Estimated by a model fitted to DFT

When Li3Sb(100) on K2MgH4(001) is calculated with surrogate r²SCAN+rVV10, the work of separation W_sep is 0.4 J/m².
We ran surrogate r²SCAN+rVV10 on TaB2(0001) on Co2MnGa(110) and found that its work of separation W_sep is 5 J/m².
We ran surrogate r²SCAN+rVV10 on Co2FeAl(100) on VP(10-10) and found that its work of separation W_sep is 4 J/m².
We ran surrogate r²SCAN+rVV10 on BaSe(100) on Ag2GeO3(001) and found that its work of separation W_sep is 1.2 J/m².
We ran surrogate r²SCAN+rVV10 on Pnma SnS(100) on F-43m VFeSb(110) and found that its work of separation W_sep is 1.3 J/m².
When CoGe(110) on HoMg(100) is calculated with surrogate r²SCAN+rVV10, the work of separation W_sep is 3.3 J/m².
When fcc Co(100) on InTaO4(010) is calculated with surrogate r²SCAN+rVV10 (remark: this method failed a lab check: work of separation), the work of separation W_sep is 1.7 J/m².
We ran surrogate r²SCAN+rVV10 on CuAu(110) on Ag2BaSnS4(100) (remark: this method failed a lab check: work of separation) and found that its work of separation W_sep is 1.1 J/m².
When IrO2(110) on ThS2(100) is calculated with surrogate r²SCAN+rVV10 (remark: this method failed a lab check: work of separation), the work of separation W_sep is 2 J/m².
When P6/mmm YbSi2(11-20) on Fm-3m Xe(100) is calculated with surrogate r²SCAN+rVV10 (remark: this method failed a lab check: work of separation), the work of separation W_sep is 0.2 J/m².
When CuSe2(010) on Cu(111) is calculated with surrogate r²SCAN+rVV10, the work of separation W_sep is 1.6 J/m².
When TaP(103) on Sb2Te(0001) is calculated with surrogate r²SCAN+rVV10, the work of separation W_sep is 0.8 J/m².
We ran surrogate r²SCAN+rVV10 on I4/mcm Ni2B(211) on Pm-3m HoHg(110) and found that its work of separation W_sep is 3.2 J/m².
When Ba2HfS4(001) on FeSe2(010) is calculated with surrogate r²SCAN+rVV10, the work of separation W_sep is 0.5 J/m².
When TiAl(101) in contact with thortveitite-structured Y2Si2O7(110) is calculated with surrogate r²SCAN+rVV10 (remark: this method failed a lab check: a work of adhesion's change between two substrates), the work of separation W_sep is 1.2 J/m².
When Zr2Si(211) on Ti3AlC(100) is calculated with surrogate r²SCAN+rVV10, the work of separation W_sep is 3.3 J/m².
When PrH2(110) on PtP2(110) is calculated with surrogate r²SCAN+rVV10 (remark: this method failed a lab check: work of separation), the work of separation W_sep is 2.4 J/m².
We ran surrogate r²SCAN+rVV10 on Fm-3m Ir(111) on Pnma SnSe(100) (remark: this method failed a lab check: work of separation) and found that its work of separation W_sep is 1.7 J/m².
We ran surrogate r²SCAN+rVV10 on Cmcm ZrSi2(010) on I4/mcm Ba3SiO5(001) (remark: this method failed a lab check: work of separation) and found that its work of separation W_sep is 1.3 J/m².
We ran surrogate r²SCAN+rVV10 on V3Si(110) on Sr3V2O8(01-12) (remark: this method failed a lab check: work of separation) and found that its work of separation W_sep is 1.8 J/m².
We ran surrogate r²SCAN+rVV10 on MnPt(001) on TiO(20-1) and found that its work of separation W_sep is 2.9 J/m².
We ran surrogate r²SCAN+rVV10 on Mo(110) on ErMg(110) and found that its work of separation W_sep is 3.3 J/m².
When NiB(111) on Ta2C(10-10) is calculated with surrogate r²SCAN+rVV10, the work of separation W_sep is 5.8 J/m².
When Ba3P2O8(0001) on In6WO12(0001) is calculated with surrogate r²SCAN+rVV10, the work of separation W_sep is 0.5 J/m².